Estimates for ideal, clean interfaces

Q: What does ML-r2SCAN+rVV10 give for cubic GaAs (110) covered by fcc Cu (111) (remark: this method failed a lab check: work of separation)?
A: The work of separation W_sep is 1.65 J/m2.

Task: estimate the ML-r2SCAN+rVV10 result for orthorhombic perovskite BaTiO3 (100) covered by orthorhombic PdP2O6 (010).
Answer: work of separation W_sep 0.92 J/m2

Q: What does ML-r2SCAN+rVV10 give for orthorhombic VB (010) covered by hexagonal WB2 (0001)?
A: The work of separation W_sep is 6.58 J/m2.

Task: estimate the ML-r2SCAN+rVV10 result for P-3m1 Ag2F(10-10) on P-421c Pd4Se(100).
Answer: work of separation W_sep 2.01 J/m2

Q: What does ML-r2SCAN+rVV10 give for chalcopyrite CaGeN2 (110) covered by trigonal CaSb2O6 (10-12)?
A: The work of separation W_sep is 1.77 J/m2.

Task: estimate the ML-r2SCAN+rVV10 result for B2 PrCd (111) covered by cubic LaPt2 (111).
Answer: work of separation W_sep 3.02 J/m2

Task: estimate the ML-r2SCAN+rVV10 result for cubic LaRh2 (100) covered by cubic YH2 (110).
Answer: work of separation W_sep 2.65 J/m2

Task: estimate the ML-r2SCAN+rVV10 result for orthorhombic Te2SO7 (010) covered by tetragonal CuAu (001) (remark: this method failed a lab check: work of separation).
Answer: work of separation W_sep 0.55 J/m2

Task: estimate the ML-r2SCAN+rVV10 result for α-Ga (100) covered by monoclinic Ni3Sn4 (20-1).
Answer: work of separation W_sep 1.8 J/m2

Q: What does ML-r2SCAN+rVV10 give for I4/mmm TiGa3(001) on R-3 MgTiO3(01-12) (remark: this method failed a lab check: work of separation)?
A: The work of separation W_sep is 2 J/m2.

Q: What does ML-r2SCAN+rVV10 give for cubic Ca (100) covered by TaN (10-10) [P-62m]?
A: The work of separation W_sep is 2.73 J/m2.

Task: estimate the ML-r2SCAN+rVV10 result for Pm-3m TbMg(100) on I41md NbP(001).
Answer: work of separation W_sep 3.39 J/m2

Task: estimate the ML-r2SCAN+rVV10 result for orthorhombic Fe3C (010) covered by cubic TiIr3 (111).
Answer: work of separation W_sep 5.2 J/m2

Q: What does ML-r2SCAN+rVV10 give for cubic SnTe (100) covered by rutile-type RuO2 (100) (remark: this method failed a lab check: work of separation)?
A: The work of separation W_sep is 1.16 J/m2.

Q: What does ML-r2SCAN+rVV10 give for rhombohedral RbSmO2 (10-11) covered by tetragonal CoPt (001) (remark: this method failed a lab check: work of separation)?
A: The work of separation W_sep is 0.89 J/m2.

Q: What does ML-r2SCAN+rVV10 give for Pm-3m FeNi3(110) on C2/m Nb2Se(001)?
A: The work of separation W_sep is 2.92 J/m2.

Q: What does ML-r2SCAN+rVV10 give for tetragonal Cs2HgO2 (110) covered by orthorhombic ScGe2 (021) (remark: this method failed a lab check: work of separation)?
A: The work of separation W_sep is 0.68 J/m2.

Task: estimate the ML-r2SCAN+rVV10 result for cubic AgCl (100) covered by tetragonal Cu2WS4 (001).
Answer: work of separation W_sep 0.54 J/m2

Q: What does ML-r2SCAN+rVV10 give for hexagonal CuScO2 (11-20) covered by β-Co (100) (remark: this method failed a lab check: work of separation)?
A: The work of separation W_sep is 1.43 J/m2.

Task: estimate the ML-r2SCAN+rVV10 result for rhombohedral double perovskite Ba2BiSbO6 (11-20) covered by hexagonal MoTe2 (0001).
Answer: work of separation W_sep 0.32 J/m2

Task: estimate the ML-r2SCAN+rVV10 result for hexagonal Ti2AlC (0001) covered by hexagonal BaAg5 (0001).
Answer: work of separation W_sep 3.09 J/m2

Q: What does ML-r2SCAN+rVV10 give for rhombohedral KSmS2 (10-14) covered by rhombohedral Ni3Se2 (11-20) (remark: this method failed a lab check: work of separation)?
A: The work of separation W_sep is 1.35 J/m2.

Q: What does ML-r2SCAN+rVV10 give for the Be (0001)–Ni2B (101) (CuAl2 type) interface (remark: this method has passed no lab check, and failed one on pairs that react)?
A: The work of separation W_sep is 4.23 J/m2.

Task: estimate the ML-r2SCAN+rVV10 result for the Ca (001)–Mo-terminated Mo3Si (110) (A15 type) interface (remark: this method has passed no lab check, and failed one on pairs that react).
Answer: work of separation W_sep 2.32 J/m2